Estimated by a model fitted to DFT

4H-SiC, B_Si-Mg_Si pair / estimated HSE06 (remark: shallow levels aren't counted) / +1/0 level relative to the VBM: 0.13 eV
monoclinic ZrO2, complex of As in place of one O atom and Ga on the Zr site / ML-HSE06 / charge-neutral pair binding energy: 3.3 eV
α-Al2O3 (space group R-3c), complex of hafnium in place of one aluminum atom and sodium substituting for aluminum / ML-estimated HSE06 (remark: shallow levels aren't counted) / transition level for -2/-3 relative to the VBM: 8.1 eV
monoclinic HfO2, Hf on O's site next to a vacancy of Hf / ML-predicted HSE06 / binding energy for Hf_O(0) + v_Hf(-4) → Hf_O–v_Hf(-4): 2.53 eV
cubic BN, C_B-Se_N pair / ML-predicted HSE06 (remark: shallow levels aren't counted) / transition level above valence band (+2/0): 3.48 eV
α-quartz SiO2, nearest-neighbor pair of an extra, interstitial K atom and an extra, interstitial Cu atom / ML-predicted HSE06 (remark: shallow levels aren't counted) / thermodynamic +3/+2 level above the valence band: 0.94 eV